ML estimates for real and hypothetical materials (not first-principles results):

* Ba2Co9O14 (space group R-3, No. 148): ML-r2SCAN+U shifted to the HSE06 gap ordinary refractive index at 589 nm 2.5